Surrogate-model predictions for materials that may not exist (not first-principles results).

With ML-r2SCAN, we obtain for a triclinic Mg₄HfN₄(133) slab (space group P1̄) (from the bulk band edges) a valence band maximum below the vacuum level of 4.3 eV.
With ML-r2SCAN, we obtain for a rhombohedral YCuO₃(011̄5) slab (space group R3̄c) (from the bulk band edges) a valence band maximum below the vacuum level of 6.3 eV.
With ML-HSE06, we obtain for a monoclinic CoGe₃P₃(102) slab (space group P2₁) (from the bulk band edges) a valence band maximum below the vacuum level of 5.5 eV.
With ML-HSE06, we obtain for an orthorhombic PrYO₃(101) slab (space group Pnma) (from the bulk band edges) (remark: 4f levels left out) a valence band maximum below the vacuum level of 5.4 eV.
Calculations on a triclinic C₁₇H₁₂F₄O(101) slab (space group P1̄) (from the bulk band edges) with ML-HSE06 yield a valence band maximum below the vacuum level of 6.3 eV.
With ML-r2SCAN+U, we obtain for the (100) surface of Rb4PbTiO6 (space group Amm2) (from the bulk band edges) a valence band maximum below the vacuum level of 3.6 eV.
Calculations on the (101) surface of Ge4Se3Te (space group P-1) (from the bulk band edges) with ML-HSE06 yield a valence band maximum below the vacuum level of 5.1 eV.
Calculations on a tetragonal CaSr₃Ti₄O₁₂(100) slab (space group I4mm) (from the bulk band edges) with ML-HSE06 yield a valence band maximum below the vacuum level of 6.8 eV.
With ML-HSE06, we obtain for a monoclinic InSb₃O₉(102̄) slab (space group P2₁) (from the bulk band edges) a valence band maximum below the vacuum level of 8.9 eV.
Calculations on a monoclinic AuVO₄(100) slab (space group C2/c) (from the bulk band edges) with ML-HSE06 yield a valence band maximum below the vacuum level of 8.5 eV.
With ML-HSE06, we obtain for a monoclinic Mg₃Si₃CO₁₁(101̄) slab (space group Cm) (from the bulk band edges) a valence band maximum below the vacuum level of 8.4 eV.
Calculations on a tetragonal Na₄USe₅(110) slab (space group I4/m) (from the bulk band edges) with ML-r2SCAN yield a valence band maximum below the vacuum level of 4.9 eV.